Estimates for ideal, clean interfaces

Formula  Method  Remark  Work of separation [J/m²]
P-31m PbSb2O6(10-11) on Fd-3m Ge(111)  ML-r²SCAN+rVV10  -  1.64
KH(100) [Fm-3m] covered by ZrO2(001) [P42/nmc]  ML-r²SCAN+rVV10  -  0.33
ZnPdF6(01-12) [R-3] covered by CuAu(101) [P4/mmm]  ML-r²SCAN+rVV10  this method failed a lab check: work of separation  1.15
CdP2(100) [Pna21] covered by Bi2O3(010) [P21/c]  ML-r²SCAN+rVV10  -  0.55
C2/c LaNbO4(22-1) on P2/c GdTaO4(010)  ML-r²SCAN+rVV10  -  1.56
TaN(100) [Fm-3m] covered by NiAl(110) [Pm-3m]  ML-r²SCAN+rVV10  -  2.37
Cmcm ZrSi2(001) on Im-3m Ta(100)  ML-r²SCAN+rVV10  -  3.95
P63/mmc Ru(0001) on I4/mcm TiSb2(112)  ML-r²SCAN+rVV10  -  3.43
ScRh3(100) [Pm-3m] covered by Au(100) [Fm-3m]  ML-r²SCAN+rVV10  -  3.51
Pt(111) [Fm-3m] covered by PdGa(111) [P213]  ML-r²SCAN+rVV10  -  3.42
Pb(001) on Sr-ended SrSnO3(010) (orthorhombic perovskite structure)  ML-r²SCAN+rVV10  this method failed a lab check: a work of adhesion's change between two substrates  0.48
Bi2GeO5(110) [Cmc21] covered by TiGa3(001) [I4/mmm]  ML-r²SCAN+rVV10  this method failed a lab check: work of separation  1.98
Lu(0001) [P63/mmc] covered by HfB2(10-11) [P6/mmm]  ML-r²SCAN+rVV10  -  3.39
ScN(100) [Fm-3m] covered by MgF2(100) [P42/mnm]  ML-r²SCAN+rVV10  -  0.47
Ru7B3(10-10) [P63mc] covered by PmPo(100) [Fm-3m]  ML-r²SCAN+rVV10  -  2.82
YAg(110) [Pm-3m] covered by MoO2(101) [P42/mnm]  ML-r²SCAN+rVV10  -  3.03
Ga(010) in contact with NaF(110)  ML-r²SCAN+rVV10  this method failed a lab check: a work of adhesion's change between two substrates  0.35
Ga2O3(01-12) [R-3c] covered by AuSn(0001) [P63/mmc]  ML-r²SCAN+rVV10  this method failed a lab check: work of separation  0.93
I41/amd WB(001) on Fm-3m PbS(110)  ML-r²SCAN+rVV10  this method failed a lab check: work of separation  1.22
Ni3Sn4(001) [C2/m] covered by RuB2(001) [Pmmn]  ML-r²SCAN+rVV10  -  3.24
NbAu2(10-10) [P6/mmm] covered by HfN(100) [Fm-3m]  ML-r²SCAN+rVV10  -  2.83
K2PtCl6(100) [Fm-3m] covered by Hf2S(10-12) [P63/mmc]  ML-r²SCAN+rVV10  this method failed a lab check: work of separation  1.81
Cu2ZnSnSe4(100) [I-4] covered by KMgF3(100) [Pm-3m]  ML-r²SCAN+rVV10  -  0.22
NiAl(110) in contact with ZrC(110)  ML-r²SCAN+rVV10  this method has passed no lab check, and failed one on pairs that react  3.51